Estimated by a model fitted to DFT

Task: estimate the surrogate r²SCAN+rVV10 result for KErTe2 (0001) covered by YGe (010) (remark: this method failed a lab check: work of separation).
Answer: work of separation 0.48 J/m²

Q: What does surrogate r²SCAN+rVV10 give for Pm-3m KZnF3(100) on P-43m Cu3TaSe4(100)?
A: The work of separation is 0.63 J/m².